Estimates, from a fitted model

Each compound, then its ML-estimated forbidden gap [eV]
ditellurium chloride (Te2Cl) 1.27
RbAgS (rubidium silver sulfide) [P4/nmm] 1.92
Ag0.85AlZn0.15Se2 2.63
Mg0.9Zn0.1Ta2O6 (magnesium zinc tantalum oxide) [P42/mnm] 4.31
As0.4P0.6 0.21
CdEuGe0.92S4Sn0.08 [Ama2] 2.50
K3Ga3Sn7Se20 (potassium gallium tin selenide) 1.96
SmGdSe3 1.43
NiSe4Bi2 0.21
Ga2Mn0.5Mo0.5Se2O10 3.12
TaO0.05Br4.95 2.35
LiGdF4 9.34
Cu2Zn0.51Cd0.49GeS4 2.04
CeOAsS2 1.47
FeLiS2 (iron lithium sulfide) 1.19
RhBiO3 (rhodium bismuth oxide) 1.03
Eu2SnSe2S1.9O0.1 1.59
Tb3Lu0.4Gd1.6Ga3O12 4.77
Lu0.17Nd0.83VO4 (lutetium neodymium vanadium oxide) 3.57
InCu0.95Ag0.05SeS [I-42d] 1.22
CdZnEuGeSe5 2.13
Rb2NaFeCl6 2.20
NaGdSe2 3.02
SrLi2TiSe4 (strontium lithium titanium selenide) 1.85